# Surrogate-model predictions for known or invented materials

[ML-DFT-r2SCAN] Cu2Cr in P4/nmm (remark: without LO-TO splitting): highest Γ-point phonon frequency = 275 cm^-1